Surrogate-model predictions

rock-salt MgO, Fe in place of one Mg atom next to Y in place of one Mg atom by ML-predicted HSE06 (remark: shallow levels aren't counted) -> transition level below conduction band (+2/+1) 3.63 eV
diamond cubic Si (Fd-3m), 1NN complex of the Pd-on-Si substitution with Pd substituting for Si by ML-estimated HSE06 (remark: shallow levels aren't counted) -> transition level below conduction band (+1/0) 0.87 eV
InGaZnO4 (P2/m), As on O's site next to Ta on In's site, an ordered alloy by ML-HSE06 (remark: shallow levels aren't counted) -> +3/+2 level below the conduction band minimum 1.73 eV
monoclinic HfO2, As on Hf's site next to Ca on Hf's site by ML-HSE06 (remark: shallow levels aren't counted) -> transition level below conduction band (-3/-5) 0.39 eV
zinc-blende CdTe, Mn_Cd substitution next to a Te vacancy by estimated HSE06 (remark: shallow levels aren't counted) -> energy of the +2/+1 transition below the conduction band bottom 0.92 eV
4H-SiC, nearest-neighbour pair of interstitial F and N at an interstitial site by ML-HSE06 (remark: shallow levels aren't counted) -> distance of the +1/0 level below the conduction band 2.22 eV
α-quartz SiO2 (P3221), Na_Si-Si_i pair by surrogate HSE06 (remark: shallow levels aren't counted) -> distance of the -1/-2 level below the conduction band 1.51 eV
β-Ga2O3, Ag substituting for Ga in the first coordination shell of Al on the Ga sublattice by estimated HSE06 (remark: shallow levels aren't counted) -> transition level below conduction band (-1/-2) 2.22 eV